Estimates, from a fitted model

# ML-estimated band-gap energy [eV]
zinc indate [Pnma]: 3.0
AsI₂.₃H₀.₇: 2.1
Bi0.0004Cu0.0096Sb2SeO2: 1.5
Tm5Bi2O9: 2.6
CsEu₀.₉₅Ba₀.₀₅Cl₃ [P4/mbm]: 2.9
BaFe₀.₁₂In₀.₈₈O₂ [Pna2₁]: 1.8
Nd₂K₂Ir₃O₁₀: 0.27
AgHoSe₂: 1.8
BaCu₃Zr₃.₉Ru₀.₁O₁₂ [Im3̄]: 1.8
Mg₂ZnAs₂: 1.4
Ni₀.₉₉Nb₀.₀₁O: 3.8
BaCr₄CuS₈: 1.1
K₁.₄Li₀.₆SnH₆O₆: 5.1
Ca₀.₄Ba₀.₆PdO₃: 1.3
Cd₅B₃BrO₉: 3.3
KRbF₂S₇.₃₆Se₀.₆₄: 2.6
Mn₃AsTe₄Br: 1.3
Gd₂TiZnS₆: 1.1
Cs₃Bi₁.₁₁Sb₀.₈₉Br₉: 2.4
Li₂Mn₃(SO₃)₄: 5.0
Zn0.97Cd0.03Te: 2.2
BiOCl₀.₄Br₀.₆: 2.8
CdIn₈S₁₃: 2.2
Tl₃.₉₉Rb₀.₀₁CdI₆ [P4/mnc]: 2.8
platinum dibromide: 1.9
KB₂Cl₇: 6.7
Ba₂HgSe₃: 2.0
Rb0.96Tl0.04HgSbSe3: 1.7
Ta₀.₉Zr₀.₁IrSn: 1.6
LaN0.95Sb0.05: 1.1
Zr₀.₉Sc₀.₁O₁.₉₃₄₆ [P4₂/nmc]: 5.4
Eu₃Al(SO)₃ [P1̄]: 1.8